Properties predicted by machine learning for known or invented materials (not simulated directly)

With ML-r2SCAN+rVV10 shifted to the HSE06 gap, we obtain for Ba<sub>9</sub>Sr<sub>3</sub>Ga<sub>4</sub>P<sub>12</sub> (P-31m, trigonal) a long-wavelength refractive index of 2.86.